# Properties predicted by machine learning for materials that may not exist (not first-principles results)

Calculations on the ZrC (100)/PaAs (100) interface with ML-r2SCAN+rVV10 yield a contact potential of 0.8 eV.

With ML-r2SCAN+rVV10, we obtain for the Ti2AlN (0001)/Ta2B (001) interface a contact potential of -0.3 eV.

With ML-r2SCAN+rVV10, we obtain for the TaN (10-10) [P-6m2]/Ta4N5 (100) interface a contact potential of 2.0 eV.

With ML-r2SCAN+rVV10, we obtain for the Nb3Se4 (10-10)/Cu (110) interface, lattice match 3 a contact potential of -0.9 eV.

With ML-r2SCAN+rVV10, we obtain for the Na (111)/MgCu2 (111) interface a contact potential of -1.9 eV.

With ML-r2SCAN+rVV10, we obtain for P63/mcm Ti5Si3(0001) on Pm-3m VIr3(100) a contact potential of -1.8 eV.

Calculations on the LuIr2 (111)/ZrSi2 (021) interface with ML-r2SCAN+rVV10 yield a contact potential of -0.6 eV.

With ML-r2SCAN+rVV10, we obtain for the PtGe2 (101)/HfN (100) interface a contact potential of 2.5 eV.

Calculations on the HoMg (110)/Al (111) interface with ML-r2SCAN+rVV10 yield a contact potential of -0.4 eV.

With ML-r2SCAN+rVV10, we obtain for the Al (111)/YGe (001) interface a contact potential of 0.8 eV.

Calculations on the TiN (100)/Fe2B (101) interface with ML-r2SCAN+rVV10 yield a contact potential of -1.4 eV.

Calculations on the Ni3P (100)/HoS (100) interface with ML-r2SCAN+rVV10 yield a contact potential of 2.4 eV.

Calculations on the Gd2BiO2 (001)/Cu (110) interface, lattice match 4 with ML-r2SCAN+rVV10 yield a contact potential of -0.3 eV.

Calculations on the AuSn (10-10)/Al (110) interface, lattice match 3 with ML-r2SCAN+rVV10 yield a contact potential of 0.2 eV.

With ML-r2SCAN+rVV10, we obtain for the Li (100)/Zr2Si (101) interface a contact potential of -0.4 eV.

With ML-r2SCAN+rVV10, we obtain for the TaN (11-20) [P-6m2]/Ni3Sn4 (001) interface a contact potential of 0.2 eV.